* Na2Ca2YbInP4 [C2/c]: ML-evGW0 estimated E_gap 1.22 eV
* AgCuWS4 [I222]: ML-r²SCAN valence-band hole effective mass 1.43 mₑ
* In0.125Al0.3125Ga0.5625Sb/Al0.3125Ga0.6875Sb on In0.54Al0.46As(001): ML-HSE06 + spin-orbit coupling (remark: this method failed a lab check) conduction band offset (Al0.3125Ga0.6875Sb relative to In0.125Al0.3125Ga0.5625Sb) 0.03 eV
* C24H23NO5S [P1]: ML-HSE estimated E_gap 3.95 eV